Machine-learning estimates, not calculations

estimated hybrid DFT (HSE06) predicts that a C–W defect pair (C_B–W_B) in hexagonal BN (remark: shallow levels aren't counted) has an Ec − ε(−/0) of 0.9 eV. estimated hybrid DFT (HSE06) gives a Mo–P defect pair (Mo_Si–P_Si) in beta-SiC (remark: shallow levels aren't counted) an Ec − ε(+/2+) of 1.21 eV. ML-predicted hybrid DFT (HSE06) gives Sr on Hf's site next to Te on O's site in HfO2 (Pca21) a binding energy Eb ((Sr_Hf-Te_O)⁰ formed from Sr_Hf²⁻ + Te_O²⁺, > 0 is attractive) of 1.57 eV. ML-hybrid DFT (HSE06) gives an Ag–Nb defect pair (Ag_Zr–Nb_Zr) in monoclinic ZrO₂ (P2₁/c, monoclinic) a binding energy Eb (Fermi level at the host's own trapped hole's level, > 0 is attractive) of 0.02 eV. estimated hybrid DFT (HSE06) gives Ta on Hf's site next to Zn on Hf's site in HfZrO4 (Pc) (an ordered alloy) a binding energy Eb ((Ta_Hf-Zn_Hf)³⁻ formed from Ta_Hf⁻ + Zn_Hf²⁻, > 0 is attractive) of -0.07 eV. ML-hybrid DFT (HSE06) predicts that an As–Hf defect pair (As_O–Hf_In) in bixbyite In₂O₃ (Ia3̄, cubic) has a binding energy Eb (Fermi level at the conduction band minimum, > 0 is attractive) of 0.42 eV. ML-hybrid DFT (HSE06) predicts that a Ru–O defect pair (Ru_Ge–Oᵢ) in zinc-blende SiGe (alloy with ordered site occupancy) has a binding energy Eb ((Ru_Ge-Oᵢ)⁰ formed from Ru_Ge⁰ + Oᵢ⁰, > 0 is attractive) of 0.61 eV. surrogate hybrid DFT (HSE06) predicts that a C–Mo defect pair (C_O–Mo_Ga) in beta-Ga₂O₃ (C2/m, monoclinic) has a binding energy Eb ((C_O-Mo_Ga)⁰ formed from C_O⁰ + Mo_Ga⁰, > 0 is attractive) of 0.9 eV. surrogate hybrid DFT (HSE06) gives a Sn–Y defect pair (Sn_Ti–Y_Ti) in anatase TiO₂ a binding energy Eb (Fermi level in the middle of the gap, > 0 is attractive) of -0.06 eV. ML-hybrid DFT (HSE06) predicts that Cl on O's site next to W on Al's site in rhombohedral LaAlO3 (R-3c) has a binding energy Eb (Fermi level at the valence band maximum, > 0 is attractive) of -0.44 eV. ML-estimated hybrid DFT (HSE06) gives a Cl–H defect pair (Clᵢ–Hᵢ) in θ-Al₂O₃ a binding energy Eb ((Clᵢ-Hᵢ)²⁺ formed from Clᵢ⁺ + Hᵢ⁺, > 0 is attractive) of -0.11 eV. ML-estimated hybrid DFT (HSE06) predicts that Hf on Y's site next to interstitial Na in cubic Y2O3 (Ia-3) has a binding energy Eb (neutral defects, > 0 is attractive) of 0.51 eV.